Surrogate-model predictions

With surrogate r2SCAN+rVV10, we obtain for cubic CoSi(100) grown on tetragonal CdGeAs<sub>2</sub>(110) (remark: this method failed a lab check: work of separation) a work of separation of 1.5 J/m^2.
With surrogate r2SCAN+rVV10, we obtain for Pb(001) on top of corundum-structured In<sub>2</sub>O<sub>3</sub>(0001) (remark: this method failed a lab check: a work of adhesion's change between two substrates) a work of separation of 1.01 J/m^2.
Calculations on hexagonal MoS<sub>2</sub>(0001) grown on hexagonal AlN(11-20) with surrogate r2SCAN+rVV10 yield a work of separation of 0.4 J/m^2.
With surrogate r2SCAN+rVV10, we obtain for cubic Ba<sub>3</sub>SnO(110) grown on orthorhombic SrTa<sub>2</sub>O<sub>6</sub>(100) (remark: this method failed a lab check: work of separation) a work of separation of 1.21 J/m^2.